Cs2PbSnSi2 (space group P3m1) / ML-r2SCAN+rVV10 shifted to the HSE06 gap / birefringence at long wavelengths: 0.73
Ca₂CrN₃ (space group P1̄) / ML-r2SCAN meta-GGA / strongest infrared line: 790 cm-1